| formula | space group | functional | hole effective mass [m₀] |
|---|---|---|---|
| Mg3FeInN4 | P-42m | ML-r2SCAN | 2.04 |
| TlBC6H3F5 | P21 | ML-r²SCAN+rVV10 | 3.03 |
| Ba3HfNiGeO8 | P21/c | ML-r²SCAN+U | 4.5 |
| C2GaKO6 | P-1 | ML-r2SCAN | 6.9 |